Estimated by a model fitted to DFT

| Formula | Functional | Remark | Work of separation [J/m²] |
|---|---|---|---|
| R-3m KNdS2 (10-14) with an I4/mmm Pa (110) overlayer | surrogate r2SCAN+rVV10 | this method failed a lab check: work of separation | 1.68 |
| P6/mmm TiB2(10-12) on P63/mmc Hf2S(0001) | surrogate r2SCAN+rVV10 | - | 4.8 |
| R-3m PdCoO2 (01-15) with a P6222 NbSi2 (0001) overlayer | surrogate r2SCAN+rVV10 | - | 3.41 |
| Fm-3m Cu (111) with a Pm-3m NbRh3 (110) overlayer | surrogate r2SCAN+rVV10 | - | 3.59 |
| Cmc21 Si2N2O (110) with a Pnma Co2Si (001) overlayer | surrogate r2SCAN+rVV10 | this method failed a lab check: work of separation | 1.99 |
| Fm-3m Rb2Te (111) with a Fm-3m PtIn2 (111) overlayer | surrogate r2SCAN+rVV10 | this method failed a lab check: work of separation | 0.37 |
| Fm-3m CsF(100) on Fm-3m Rb2PtCl6(100) | surrogate r2SCAN+rVV10 | - | 0.24 |
| Im-3m Ta(110) on Fd-3m SrPd2(111) | surrogate r2SCAN+rVV10 | - | 2.62 |
| F-43m ZnTe (100) with a P-3m1 HfS2 (0001) overlayer | surrogate r2SCAN+rVV10 | - | 0.28 |
| Fm-3m HfO2 (111) with an Im-3m Cr (110) overlayer | surrogate r2SCAN+rVV10 | this method failed a lab check: work of separation | 1.76 |
| La (111) deposited on rock salt-structured CaO (001) | surrogate r2SCAN+rVV10 | this method failed a lab check: a work of adhesion's change between two substrates | 0.84 |
| F-43m CuI (110) with an I4/mmm NbPd3 (101) overlayer | surrogate r2SCAN+rVV10 | this method failed a lab check: work of separation | 1.83 |
| P4/nmm LaOCl (001) with a F-43m NdPdBi (100) overlayer | surrogate r2SCAN+rVV10 | - | 0.44 |
| P63/mmc TaS2 (0001) with a Pm-3m HoRh (110) overlayer | surrogate r2SCAN+rVV10 | - | 2.23 |
| I4/mmm TiGa3 (112) with a P63/mmc Ti3AlC2 (0001) overlayer | surrogate r2SCAN+rVV10 | - | 3.77 |
| R3m NiS (10-11) with a P6/mmm BaAg5 (11-21) overlayer | surrogate r2SCAN+rVV10 | - | 1.51 |